| Crystal | Symmetry | Functional | Result |
|---|---|---|---|
| BrCaCuO3Sm | P4/nmm | ML-r²SCAN | isochoric specific heat at 298 K 0.391 J/(g K) |
| Ce2Nb5O12 | C2/m | ML-r²SCAN | interband ε2 (2 eV) 3.30 |
| Cl6Cs2Mo | P2/c | ML-r2SCAN+rVV10 shifted to the HSE06 gap | onset of direct absorption at 10 per μm 2.66 eV |
| Cu3ZnZr8 | P4/mmm | ML-r²SCAN | resistivity times mean free path along best axis 15.4 ×10⁻¹⁶ Ω m² |
| (310) GaO9Sb3 surface | Cmcm | ML-r²SCAN | estimated gap at face 0.94 eV |
| CaF6Te | C2/m | ML-r2SCAN shifted to the HSE06 gap+SOC | refractive index at long wavelengths 1.556 |
| InLa5Y2 | Cmmm | ML-r²SCAN | absorption of a small sphere in water (400 to 700 nm) 16.9 μm²/μm³ |
| Mo3Ta4V | Pmmm | ML-r²SCAN | resistivity times mean free path 10.3 ×10⁻¹⁶ Ω m² |